Q: What does ML-r2SCAN+rVV10 give for TbHg(110)/bismuth diselenide (100) (remark: this method failed a lab check)?
A: The work of separation (WoS) is 2.3 J/m2.